ML-r²SCAN+rVV10 gives a film of TiIr3 (110) [Pm-3m] on BeAl2O4 (010) [Pnma] (remark: this method failed a lab check) a work of separation of 1.86 J/m².